Estimates, from a fitted model

compound | ML-estimated Young's modulus [GPa]
Ti3BSN: 321
Ca3P2S8: 51
Nb0.96Ta0.04N0.87: 418
N7Fe3: 248
Ba3Ge2S7: 41.6
Sm2Ho2Er2Si6O21: 165
B12H12Cu3N8: 51
Mn2OB2: 290